Estimated by a model fitted to DFT

formula & symmetry & system & functional & result \\
\hline
hexagonal GaN & - & nitrogen-site fluorine neighboring a vacant nitrogen site & surrogate hybrid DFT (HSE06) & binding energy Eb (F_N^× + Va_N^• ⇌ (F_N-Va_N)^•, > 0 is attractive) 0.74 eV \\
diamond cubic Si & Fd-3m & Ag on Si's site next to interstitial N & ML-hybrid DFT (HSE06) & binding energy Eb (neutral pair from neutral constituents, > 0 is attractive) 1.45 eV \\
2H-AlN & - & aluminum-site gallium neighboring cobalt in an interstitial position & surrogate hybrid DFT (HSE06) & binding energy Eb (neutral pair from neutral constituents, > 0 is attractive) 0.16 eV \\
low quartz (SiO2) & - & fluorine in an interstitial position neighboring potassium in an interstitial position & ML-predicted hybrid DFT (HSE06) & binding energy Eb (Fermi energy at the valence band edge, > 0 is attractive) -0.48 eV \\